compound & symmetry & case & functional & remark & result \\
\hline
As2Se3 & P21/c & C on As's site & ML-r2SCAN+rVV10 with HSE06 band edges & further charges may be stable & transition level above valence band (0/-1) 0.70 eV \\
Sc3Ni2In4 & P-6 & - & ML-r2SCAN meta-GGA & - & shear modulus 50 GPa \\
La2Sm12Al5Ir4 & P2/m & - & ML-r2SCAN meta-GGA & - & formation energy -0.57 eV per atom \\
monolayer α-In2Se3 (tetrahedral In down) on VN(100) & - & - & ML-r2SCAN+rVV10 & - & unrelaxed work of separation 0.42 J/m² \\
interface of Cd₀.₆₂₅Zn₀.₃₇₅Se with zinc selenide on Si₀.₉₆Ge₀.₀₄(001) & - & - & ML-HSE06+SOC & this method failed a lab check & electron barrier from the first layer into the second 0.58 eV \\
monoclinic Bi3 Te6 Y1 & P2₁/m, no. 11 & - & ML-r2SCAN+rVV10 & - & shear modulus 13.5 GPa \\
trigonal Fe1 H6 Mg1 Rb2 & P3̄m1, no. 164 & - & ML-r2SCAN meta-GGA & - & shear modulus 15.0 GPa \\
lanthanum monogermanide deposited on AlGaN₂(101̄0) & - & - & ML-r2SCAN with HSE06 band edges & this method failed a lab check & electron barrier 1.78 eV \\
Fm-3m MgO(100) on Fm-3m Na2O(111), fit 3 & - & - & ML-r2SCAN+rVV10 & this method failed a lab check & work of separation 0.37 J/m² \\
Nb & - & dilute Ge impurity & ML-r2SCAN meta-GGA & - & heat of solution from its element -1.02 eV \\
tantalum carbide deposited on H-terminated diamond(001) & - & - & ML-r2SCAN meta-GGA & - & interface energy 2.62 J/m² \\
cubic Al3 O12 Y5 & Ia3̄d, no. 230 & - & ML-r2SCAN meta-GGA & without LO-TO splitting & highest zone-center phonon 812 cm⁻¹ \\
hexagonal As7 Ce2 Ni12 & P6̄, no. 174 & pair of Ni_Ce and Ce_Ni antisite defects, charge: 0 & ML-r2SCAN meta-GGA & - & energy to exchange two nearby atoms 3.01 eV \\
cubic Cu2 O1 & Fd3̄m, no. 227 & - & ML-r2SCAN meta-GGA & - & static dielectric constant 4.77 \\
amorphous Si71Ti29 oxide & - & - & ML-r2SCAN with HSE06's shift & a learned potential made the glass; this method failed a lab check & estimated Tauc gap 4.85 eV \\
(110)-oriented orthorhombic Re1 Si10 W4 surface & Immm, no. 71 & - & ML-r2SCAN meta-GGA & - & surface energy 2.29 J/m² \\